Estimates, from a fitted model

# ML-estimated Debye θ [kelvin]; ML-estimated incompressibility [gigapascals]; ML-estimated volume per atom [Å³ per atom]
Cu₁₃La₃Rh₄: 300 117 15.46
ZnAl₄As₄S: 360 72 22.2
Al₀.₈₈Zn₀.₁₂: 410 77 16.63
Bi2Mn: 140 39.5 26.3
LaNiPbO4: 330 115 13.45
Cs₃LaTa₄O₁₂: 360 109 15.47
Ni₀.₈₄₁₅Co₀.₀₀₈₅V₂Se₄: 270 82 17.81
W3Sb7 [Im-3m]: 270 123 21.9